Estimated by a model fitted to DFT

When the Sc_{Hf}-Mn_{Hf} complex in monoclinic HfO2 [P21/c, No. 14] is calculated with surrogate HSE06, the binding energy (energy released on pairing) for (Mn_{Hf}-Sc_{Hf})^{+} formed from Mn_{Hf}^{+} + Sc_{Hf}^{0} is 0.56 eV.

We ran ML-predicted HSE06 on the P_{O}-Cl_{O} complex in Cu2O [Pn-3m, No. 224] and found that its binding energy (energy released on pairing) for neutral pair from neutral constituents is 1.25 eV.

We ran estimated r2SCAN on diffusion of interstitial carbon in corundum Al2O3 [R-3c, No. 167] (q = 0) and found that its migration barrier is 2.48 eV.

We ran surrogate HSE06 on the Sb_{C}-B_{C} complex in 4H-SiC (remark: shallow levels aren't counted) and found that its (+/0) defect level above the top of the valence band is 0.76 eV.

When N on B's site next to P on B's site in h-BN [P63/mmc] is calculated with ML-HSE06, the binding energy (energy released on pairing) for (N_{B}-P_{B})^{-} formed from N_{B}^{0} + P_{B}^{-} is 1.64 eV.

When the La_{Ga}-C_{Ga} complex in wurtzite GaN [P63mc, No. 186] is calculated with estimated HSE06, the binding energy (energy released on pairing) for Fermi energy at the valence band edge is 0.87 eV.

When diffusion of interstitial nitrogen in bixbyite In2O3 [Ia-3, No. 206] (q = -1) is calculated with surrogate r2SCAN, the migration barrier is 1.84 eV.

We ran estimated HSE06 on Sn on Mg's site next to a vacancy of Mg in MgO [Fm-3m] (remark: shallow levels aren't counted) and found that its (+/0) defect level above the top of the valence band is 0.45 eV.

We ran ML-predicted HSE06 on the N_{O}-Cl_{O} complex in sinoite (Si2N2O) and found that its binding energy (energy released on pairing) for neutral pair from neutral constituents is 3.57 eV.

When the P_{Si}-Ba_{Si} complex in β-Si3N4 [P63/m, No. 176] is calculated with ML-predicted HSE06 (remark: shallow levels aren't counted), the (0/-) defect level above the top of the valence band is 1.88 eV.

We ran surrogate HSE06 on Cl on N's site next to O on N's site in wurtzite AlN [P63mc] and found that its binding energy (energy released on pairing) for neutral pair from neutral constituents is 1.09 eV.

We ran surrogate HSE06 on the Zn_{Ga}-Ga_{O} complex in β-Ga2O3 [C2/m, No. 12] (remark: shallow levels aren't counted) and found that its (0/-) defect level above the top of the valence band is 3.64 eV.